Zr<sub>2</sub>Zn<sub>4</sub>SiGeN<sub>8</sub> (Cmmm, #65) was studied in ML-r²SCAN, where its bulk modulus equals 188 GPa.
Within ML-r2SCAN+rVV10 with HSE06 band edges, ML SnS on a TiSe<sub>2</sub> electrode (remark: this method failed a lab check) is found to have an electron barrier of 1.88 eV.
the AlSb<sub>0.875</sub>As<sub>0.125</sub>/InP heterojunction on a (110) InP substrate was studied in ML-HSE06+SOC (remark: this method failed a lab check), where its electron barrier from the first layer into the second equals -0.46 eV.
The (0001) surface of LiTbPd<sub>2</sub>P<sub>2</sub> (P-3m1, #164) was studied in an ML model of the study of adsorption in HSE06+D4 (starting from r2SCAN's structures), where its adsorption energy of H2O by HSE06+D4 equals -0.68 eV.
Ia-3 Y2O3(110) on P63mc AlN(11-20) was studied in ML-r2SCAN+rVV10 (remark: this method failed a lab check), where its work of separation equals 1.85 J/m².
the GaAs (110)/Sb<sub>2</sub>Te<sub>3</sub> (0001) heterointerface was studied in ML-r2SCAN+rVV10 with HSE06 band edges, where its valence offset (film less substrate) equals -0.13 eV.
Na2MgV2O8 (Amm2) was studied in ML-HSE06, where its predicted band gap equals 4.36 eV.
Within ML-HSE06+SOC, In0.5625Ga0.4375As/GaAs0.4375Sb0.5625 on GaSb(001) (remark: this method failed a lab check) is found to have a hole barrier from the first layer into the second of -0.31 eV.
Within ML-DD-RSH-CAM, a vacancy on the O sublattice (V<sub>O</sub>) in BiGaO<sub>3</sub> (R-3c, #167) (remark: further charges may be stable) is found to have a transition level above valence band (0/-1) of 3.48 eV.
The (101) surface of ZrAg3 (Pnma) was studied in ML-r²SCAN, where its surface energy equals 1.31 J/m².
ML WS<sub>2</sub> on a Cu<sub>3</sub>Au (111) electrode was studied in ML-r2SCAN+rVV10 with HSE06 band edges (remark: this method failed a lab check), where its electron barrier equals 0.60 eV.
HfTe<sub>3</sub> in bilayer form was studied in ML-r2SCAN+rVV10 (remark: this method failed a lab check), where its work of separation equals 0.381 J/m².